# Learned estimates of DFT results for real and hypothetical materials (not first-principles results)

orthorhombic Be1 Mg1 O3 Zn1 in Pna21, #33, (100) facet by ML-r²SCAN -> ionization potential 6.1 eV
triclinic Bi16 Ca7 Cd1 O32 in P-1, #2, (110) facet by ML-r2SCAN+U+rVV10 -> ionization potential 5.0 eV
triclinic In3 Na4 Te8 Y1 in P-1, #2, (100) facet by ML-r2SCAN+rVV10 -> ionization potential 5.2 eV
Rb3La2YSe6 in C2/m, (31-2) surface by ML-r2SCAN+rVV10 -> ionization potential 4.7 eV
triclinic C26H34Cl4NOPPd in P1, #1, (111) facet by ML-r²SCAN -> ionization potential 5.6 eV
orthorhombic Na3 Se4 V1 in Fdd2, #43, (110) facet by ML-r2SCAN+rVV10 -> ionization potential 5.0 eV
monoclinic Li1 O2 Sr1 in P21/m, #11, (100) facet by ML-r2SCAN+U+rVV10 -> ionization potential 3.9 eV
rhombohedral Ca2 Li3 O13 Si1 Ta3 in R-3m, #166, (01-15) facet by ML-r²SCAN -> ionization potential 6.3 eV
monoclinic O5 Pb1 Se1 in P21/m, #11, (100) facet by ML-r2SCAN+rVV10 -> ionization potential 8.7 eV
tetragonal Ba4 Mg10 Se8 Sr1 Te7 in I4/mmm, #139, (114) facet by ML-r2SCAN+rVV10 -> ionization potential 4.7 eV
tetragonal Cs1 H4 N2 O2 P1 in P43212, #96, (001) facet by ML-r²SCAN -> ionization potential 5.3 eV
orthorhombic La1 S3 Sb1 in Pnma, #62, (001) facet by ML-r2SCAN+D4 -> ionization potential 5.8 eV
hexagonal N1 O2 Sc1 Si1 in P63cm, #185, (21-30) facet by ML-r²SCAN -> ionization potential 5.9 eV
cubic K3 S3 Sb1 in P213, #198, (100) facet by ML-r²SCAN -> ionization potential 4.2 eV
RbCu2PaSe4 in C2/m, (001) surface by ML-r²SCAN -> ionization potential 2.6 eV
rhombohedral K5 Nb1 O5 in R-3m, #166, (0001) facet by ML-r²SCAN -> ionization potential 2.1 eV